# ML estimates for known or invented materials (not simulated directly)

Compound	Space group	Theory	Remark	Highest zone-center phonon frequency [cm-1]
Sr4(CN2)N2	Pnma	ML-r2SCAN	without LO-TO splitting	2118
NiSr2O3F	Pmmn, no. 59	ML-r2SCAN+U	without LO-TO splitting	632
Ra7SrTi8O24	I4mm	ML-HSE06	without LO-TO splitting	792
Ga2Co6NiGe5	R3	ML-r2SCAN	without LO-TO splitting	319
Bi2AlMg3Cs6Sb3	P63/mmc, no. 194	ML-r2SCANh	without LO-TO splitting	387
AlCaBS4	Ama2, no. 40	ML-r2SCAN	without LO-TO splitting	692
BaPtF6	R-3, no. 148	ML-r2SCAN	without LO-TO splitting	604
SrO2C2N2	C2/c, no. 15	ML-r2SCAN	without LO-TO splitting	1740
FeGa2LiSi2O9	P-1, no. 2	ML-r2SCAN+U	without LO-TO splitting	1052
SnLiLa3Se7	P63, no. 173	ML-r2SCAN+rVV10	without LO-TO splitting	314
S2O6I2F2	P212121	ML-r2SCAN+rVV10	without LO-TO splitting	1247
MgAg2O2	P43212, no. 96	ML-HSEsol	without LO-TO splitting	603
yttrium nitride (YN)	Fm-3m, no. 225	ML-r2SCANh	without LO-TO splitting	213
EuGa2Ge4Au	Ccce, no. 68	ML-r2SCAN	without LO-TO splitting	241
Ru8Cu4Co3O34	R3, no. 146	ML-r2SCAN	without LO-TO splitting	874
W14Rh6Pt9MoNb10	R3m, no. 160	ML-r2SCAN	without LO-TO splitting	260
PtCs2Cl3F	Amm2, no. 38	ML-r2SCAN+rVV10	without LO-TO splitting	441
Au2CuO4	P32, no. 145	ML-r2SCAN	without LO-TO splitting	649
RhEuBa3O6	R-3c, no. 167	ML-r2SCAN	without LO-TO splitting	530
In7ZnAlBa7O20	Pm, no. 6	ML-r2SCAN+U	without LO-TO splitting	743
Sn6Cr7	R-3m, no. 166	ML-r2SCAN	without LO-TO splitting	259
InDy3Se2	P-3m1, no. 164	ML-r2SCAN+rVV10	without LO-TO splitting	206
ScAgRb2F6	P21/c, no. 14	ML-HSE06	without LO-TO splitting	551
U2Mg5Na2Rb6SiS16	C222, no. 21	ML-r2SCAN+rVV10	without LO-TO splitting	492
NiPt2O6	P-31m	ML-r2SCAN+U	without LO-TO splitting	632
CuMn4Ti8Sr3O24	P-1, no. 2	ML-r2SCAN+U	without LO-TO splitting	767
MgNi4O8	R3m	ML-r2SCAN+U	without LO-TO splitting	697
manganese tetrathiomolybdate (MnMoS4)	Cmm2, no. 35	ML-r2SCAN+rVV10	without LO-TO splitting	440
ordered LaGe0.5Si1.5	Fmmm, no. 69	ML-r2SCAN	without LO-TO splitting	409
Bi3InZr7P3	P21/m, no. 11	ML-r2SCAN	without LO-TO splitting	365
MgY8CaSi6O26	P3m1, no. 156	ML-r2SCAN	without LO-TO splitting	1028
CuPbTe2O7	Pbcm, no. 57	ML-r2SCAN	without LO-TO splitting	785